Predictions of a model fitted to DFT for real and hypothetical materials

orthorhombic Mg₆Ti₂SnS₁₂(110) [Imma], from the bulk band edges
functional: ML-r²SCAN+rVV10
ionization potential: 6.1 eV

1L-MoTe₂/Mo (110) interface
functional: ML-r²SCAN+rVV10 with HSE06 band edges
remark: this method failed a lab check
electron barrier: 0.6 eV

hexagonal VInCu₃S₆ [P6₃mc], Va_{Cu}⁰, Cu-rich limit
functional: ML-r2SCAN
formation energy: 1.2 eV

In0.4375Ga0.5625Sb/In0.1875Al0.8125Sb on InP(001)
functional: ML-HSE06 with spin–orbit coupling
remark: this method failed a lab check
hole barrier from the first layer into the second: 0.5 eV